Estimated by a model fitted to DFT

formula, functional, remark, W_sep [J/m²]
cubic Rb2TeCl6(110) grown on cubic Tl2PtCl6(110), surrogate r2SCAN+rVV10, -, 0.35
tetragonal YSi2(101) grown on tetragonal NbPd3(001), surrogate r2SCAN+rVV10, -, 3.75
orthorhombic AlO2H(100) grown on orthorhombic CaBr2(100), surrogate r2SCAN+rVV10, -, 0.41
cubic HfN(100) grown on cubic CdF2(110), surrogate r2SCAN+rVV10, this method failed a lab check: work of separation, 2.53